Estimated by a model fitted to DFT

Calculations on Cr migration by the interstitial mechanism in SiC in P63mc (4H, charge +2) with ML-predicted DFT-r2SCAN yield a migration barrier of 3.12 eV.
Calculations on a boron atom occupying a hafnium lattice site next to a beryllium atom occupying a hafnium lattice site in HfO2 in Pca21 with ML-DFT-HSE06 (remark: shallow levels aren't counted) yield a charge-state transition level (+1/0) referenced to the VBM of 0.97 eV.